ML estimates for known or invented materials

When N_O in Ba2 Hf1 O4 in I4/mmm, No. 139 is calculated with ML-r2SCAN with HSE06 band edges (remark: further charges may be stable), the (+1/0) CTL above the VBM is 1.35 eV.

When As_Si in As3 Rb1 Si3 in Pmn2₁, No. 31 is calculated with ML-r2SCAN with HSE06 band edges (remark: further charges may be stable), the (+1/0) CTL above the VBM is 0.97 eV.

When Hᵢ in Al1 B1 Ni2 S2 Se2 in C2, No. 5 is calculated with ML-r2SCAN with HSE06 band edges (remark: further charges may be stable), the (+1/0) CTL above the VBM is 0.77 eV.

We ran ML-r2SCAN with HSE06 band edges on Cl_O in Mg1 O2 Zn1 in Pmc2₁, No. 26 (remark: further charges may be stable) and found that its (+1/0) CTL above the VBM is 3.79 eV.

We ran ML-r2SCAN with HSE06 band edges on V_O in K1 O2 Sc1 in R3̄m, No. 166 (remark: further charges may be stable) and found that its (+1/0) CTL above the VBM is 4.25 eV.

When Sb on Al's site in ZnAl2SnSb4 in P-1 is calculated with ML-DD-RSH-CAM (remark: further charges may be stable), the (+1/0) CTL above the VBM is 0.77 eV.

When Cr_Cu in Cu6 Nb1 Se8 Ta1 in F4̄3m, No. 216 is calculated with ML-r2SCAN with HSE06 band edges (remark: further charges may be stable), the (+1/0) CTL above the VBM is 0.60 eV.

When La on Sb's site in GaSb in F-43m is calculated with ML-DD-RSH-CAM (remark: further charges may be stable), the (+1/0) CTL above the VBM is 0.14 eV.